an orthorhombic YLaN2(110) slab (Pna21, no. 33) was studied in ML-r²SCAN, where its ionization potential equals 2.39 eV.
Within ML-r²SCAN, a trigonal MnSrO2(01-12) slab (P3121, no. 152) is found to have an ionization potential of 3.38 eV.
a rhombohedral HfMg4Te2O12(0001) slab (R-3, no. 148) was studied in ML-r²SCAN, where its ionization potential equals 7.29 eV.
an orthorhombic AgLaCaSeTe2(121) slab (Pnma, no. 62) was studied in ML-r²SCAN, where its ionization potential equals 5.03 eV.
a monoclinic HfZn2O4(10-1) slab (P2/c, no. 13) was studied in ML-r²SCAN, where its ionization potential equals 6.24 eV.
The (311) surface of Th2ZrO6 (Pbcn) was studied in ML-r²SCAN, where its ionization potential equals 6.20 eV.
Within ML-r2SCAN+U, the (01-12) surface of TlY(SeO4)2 (P-3m1) is found to have an ionization potential of 7.49 eV.
Within ML-r²SCAN, a monoclinic ordered Ba0.75Sr0.1875Ca0.0625O(011) slab (Pm, no. 6) is found to have an ionization potential of 3.18 eV.
a monoclinic Sm3SiS6Br(100) slab (P21, no. 4) was studied in ML-r²SCAN (remark: 4f levels left out), where its ionization potential equals 5.98 eV.
a monoclinic NbCsSr2O6(111) slab (P21/c, no. 14) was studied in ML-r²SCAN, where its ionization potential equals 4.18 eV.
Within ML-r²SCAN, the (100) surface of HgZn2Ge3As2P4 (Fdd2) is found to have an ionization potential of 5.32 eV.
a hexagonal ZnSrSiO4(10-10) slab (P63, no. 173) was studied in ML-r2SCAN+rVV10, where its ionization potential equals 5.67 eV.
an orthorhombic WTa2Na2S6(100) slab (Cmc21, no. 36) was studied in ML-r2SCAN+rVV10, where its ionization potential equals 2.08 eV.
Within ML-r²SCAN, a monoclinic La2Ba3O6(111) slab (C2/m, no. 12) is found to have an ionization potential of 3.73 eV.
an orthorhombic Y2ZnGe4O12(021) slab (Cmme, no. 67) was studied in ML-r2SCAN+rVV10, where its ionization potential equals 6.85 eV.
a rhombohedral PaCsP2(10-14) slab (R-3m, no. 166) was studied in ML-r²SCAN, where its ionization potential equals 3.59 eV.